N10H8Se2 (P21, #4)
functional: ML-r2SCAN+rVV10 shifted to the HSE06 gap
optical absorption edge at 10 μm⁻¹ (direct transitions only): 4.46 eV